Output of a DFT surrogate for possibly hypothetical materials (not first-principles results).

formula	method	remark	result
MgS/In0.1875Ga0.8125As0.75Sb0.25 heterostructure, strained to GaAs (001)	ML-HSE06 with spin–orbit coupling	this method failed a lab check	valence band offset of MgS with respect to In0.1875Ga0.8125As0.75Sb0.25 -2.49 eV
In0.1875Al0.75Ga0.0625Sb/AlAs1−xPx (x = 0.5) heterostructure, strained to In0.625Al0.375As (001)	ML-HSE06 with spin–orbit coupling	this method failed a lab check	valence band offset of In0.1875Al0.75Ga0.0625Sb with respect to AlAs0.5P0.5 1.01 eV
ZnSe/In0.125Al0.5Ga0.375As heterostructure, strained to Si0.75Ge0.25 (001)	ML-HSE06 with spin–orbit coupling	this method failed a lab check	valence band offset of ZnSe with respect to In0.125Al0.5Ga0.375As -0.75 eV
Al0.875Ga0.125As0.9375Sb0.0625/InxGa1−xP (x = 0.3125) heterostructure, strained to AlAs0.5625P0.4375 (001)	ML-HSE06 with spin–orbit coupling	this method failed a lab check	valence band offset of Al0.875Ga0.125As0.9375Sb0.0625 with respect to In0.3125Ga0.6875P 0.21 eV
Zn0.6875Mg0.3125Se0.8125Te0.1875/CdS heterostructure, strained to InP (001)	ML-HSE06 with spin–orbit coupling	this method failed a lab check	valence band offset of Zn0.6875Mg0.3125Se0.8125Te0.1875 with respect to CdS 0.68 eV
Al0.5625Ga0.4375As0.75P0.25/InxAl1−xAs (x = 0.0625) heterostructure, strained to AlAs0.875P0.125 (001)	ML-HSE06 with spin–orbit coupling	this method failed a lab check	valence band offset of Al0.5625Ga0.4375As0.75P0.25 with respect to In0.0625Al0.9375As 0.08 eV
In0.1875Al0.8125As0.9375P0.0625/GaAs1−xSbx (x = 0.5) heterostructure, strained to InP (001)	ML-HSE06 with spin–orbit coupling	this method failed a lab check	valence band offset of In0.1875Al0.8125As0.9375P0.0625 with respect to GaAs0.5Sb0.5 -0.76 eV
In0.1875Ga0.8125As/Al0.25Ga0.75As on AlAs0.125P0.875(110)	ML-HSE06 with spin–orbit coupling	this method failed a lab check	valence band offset of In0.1875Ga0.8125As with respect to Al0.25Ga0.75As 0.27 eV
InAs1−xSbx (x = 0.1875)/Zn0.3125Cd0.625Mg0.0625S0.6875Se0.3125 heterostructure, strained to Zn0.25Cd0.75Se (001)	ML-HSE06 with spin–orbit coupling	this method failed a lab check	valence band offset of InAs0.8125Sb0.1875 with respect to Zn0.3125Cd0.625Mg0.0625S0.6875Se0.3125 1.39 eV
InxGa1−xAs (x = 0.5625)/In0.4375Ga0.5625As0.5P0.5 heterostructure, strained to GaSb (001)	ML-HSE06 with spin–orbit coupling	this method failed a lab check	valence band offset of In0.5625Ga0.4375As with respect to In0.4375Ga0.5625As0.5P0.5 0.04 eV
In0.625Al0.375P/In0.0625Al0.3125Ga0.625P on Al0.5625Ga0.4375P(001)	ML-HSE06 with spin–orbit coupling	this method failed a lab check	valence band offset of In0.625Al0.375P with respect to In0.0625Al0.3125Ga0.625P 0.20 eV
AlxGa1−xP (x = 0.8125)/GaAs1−xSbx (x = 0.0625) heterostructure, strained to In0.375Al0.625As (001)	ML-HSE06 with spin–orbit coupling	this method failed a lab check	valence band offset of Al0.8125Ga0.1875P with respect to GaAs0.9375Sb0.0625 -0.76 eV
In0.4375Al0.5Ga0.0625P/HgxZn1−xSe (x = 0.125) heterostructure, strained to Zn0.75Cd0.25Se (001)	ML-HSE06 with spin–orbit coupling	this method failed a lab check	valence band offset of In0.4375Al0.5Ga0.0625P with respect to Hg0.125Zn0.875Se 0.09 eV
In0.9375Al0.0625As0.875Sb0.125/Hg0.25Zn0.75Te on InAs(001)	ML-HSE06 with spin–orbit coupling	this method failed a lab check	valence band offset of In0.9375Al0.0625As0.875Sb0.125 with respect to Hg0.25Zn0.75Te -0.03 eV
In0.125Ga0.875As0.25Sb0.75/AlxGa1−xSb (x = 0.9375) heterostructure, strained to GaSb (001)	ML-HSE06 with spin–orbit coupling	this method failed a lab check	valence band offset of In0.125Ga0.875As0.25Sb0.75 with respect to Al0.9375Ga0.0625Sb 0.35 eV
InxAl1−xP (x = 0.0625)/HgxZn1−xS (x = 0.1875) heterostructure, strained to GaAs (001)	ML-HSE06 with spin–orbit coupling	this method failed a lab check	valence band offset of In0.0625Al0.9375P with respect to Hg0.1875Zn0.8125S 0.39 eV
Al0.375Ga0.625As0.1875Sb0.8125/Al0.375Ga0.625As0.625Sb0.375 heterostructure, strained to InP (001)	ML-HSE06 with spin–orbit coupling	this method failed a lab check	valence band offset of Al0.375Ga0.625As0.1875Sb0.8125 with respect to Al0.375Ga0.625As0.625Sb0.375 0.37 eV
Ge1−xSnx (x = 0.125)/AlxGa1−xAs (x = 0.1875) heterostructure, strained to Si0.25Ge0.75 (001)	ML-HSE06 with spin–orbit coupling	this method failed a lab check	valence band offset of Ge0.875Sn0.125 with respect to Al0.1875Ga0.8125As 0.97 eV
InxGa1−xAs (x = 0.625)/AlAs1−xSbx (x = 0.4375) heterostructure, strained to GaAs (001)	ML-HSE06 with spin–orbit coupling	this method failed a lab check	valence band offset of In0.625Ga0.375As with respect to AlAs0.5625Sb0.4375 0.05 eV
MgS/Si1−xGex (x = 0.90625) heterostructure, strained to GaAs (001)	ML-HSE06 with spin–orbit coupling	this method failed a lab check	valence band offset of MgS with respect to Si0.09375Ge0.90625 -2.49 eV
Si0.0625Ge0.875Sn0.0625/Si1−xGex (x = 0.46875) heterostructure, strained to Ge (001)	ML-HSE06 with spin–orbit coupling	this method failed a lab check	valence band offset of Si0.0625Ge0.875Sn0.0625 with respect to Si0.53125Ge0.46875 0.38 eV
Al0.375Ga0.625P0.4375Sb0.5625/In0.5625Al0.4375As0.5P0.5 heterostructure, strained to In0.4375Al0.5625As (001)	ML-HSE06 with spin–orbit coupling	this method failed a lab check	valence band offset of Al0.375Ga0.625P0.4375Sb0.5625 with respect to In0.5625Al0.4375As0.5P0.5 0.61 eV
In0.125Ga0.875As0.6875P0.3125/InxGa1−xAs (x = 0.25) heterostructure, strained to In0.5625Al0.4375P (110)	ML-HSE06 with spin–orbit coupling	this method failed a lab check	valence band offset of In0.125Ga0.875As0.6875P0.3125 with respect to In0.25Ga0.75As -0.18 eV
Si0.59375Ge0.40625/Si0.875Ge0.125 on Ge(001)	ML-HSE06 with spin–orbit coupling	this method failed a lab check	valence band offset of Si0.59375Ge0.40625 with respect to Si0.875Ge0.125 0.12 eV
Ge0.875Sn0.125/ZnS0.5Se0.3125Te0.1875 on Si0.03125Ge0.96875(001)	ML-HSE06 with spin–orbit coupling	this method failed a lab check	valence band offset of Ge0.875Sn0.125 with respect to ZnS0.5Se0.3125Te0.1875 1.54 eV
AlxGa1−xP (x = 0.5)/InxAl1−xP (x = 0.0625) heterostructure, strained to InAs0.0625P0.9375 (001)	ML-HSE06 with spin–orbit coupling	this method failed a lab check	valence band offset of Al0.5Ga0.5P with respect to In0.0625Al0.9375P 0.27 eV
Zn0.0625Cd0.9375S0.0625Se0.9375/In0.25Ga0.75As0.0625Sb0.9375 heterostructure, strained to AlSb (110)	ML-HSE06 with spin–orbit coupling	this method failed a lab check	valence band offset of Zn0.0625Cd0.9375S0.0625Se0.9375 with respect to In0.25Ga0.75As0.0625Sb0.9375 -1.46 eV
In0.3125Al0.625Ga0.0625P/Al0.625Ga0.375As0.625Sb0.375 on InAs0.5Sb0.5(001)	ML-HSE06 with spin–orbit coupling	this method failed a lab check	valence band offset of In0.3125Al0.625Ga0.0625P with respect to Al0.625Ga0.375As0.625Sb0.375 -0.40 eV
Ge/GaAs1−xSbx (x = 0.5625) heterostructure, strained to Ge (110)	ML-HSE06 with spin–orbit coupling	this method failed a lab check	valence band offset of Ge with respect to GaAs0.4375Sb0.5625 -0.13 eV
InxGa1−xSb (x = 0.125)/InAs heterostructure, strained to In0.75Al0.25As (001)	ML-HSE06 with spin–orbit coupling	this method failed a lab check	valence band offset of In0.125Ga0.875Sb with respect to InAs 0.72 eV
Si1−xGex (x = 0.625)/InxAl1−xAs (x = 0.25) heterostructure, strained to InP (001)	ML-HSE06 with spin–orbit coupling	this method failed a lab check	valence band offset of Si0.375Ge0.625 with respect to In0.25Al0.75As 0.77 eV
In0.25Al0.75N/AlN on In0.1875Ga0.8125N(10−10)	ML-HSE06 with spin–orbit coupling	this method failed a lab check	valence band offset of In0.25Al0.75N with respect to AlN 0.26 eV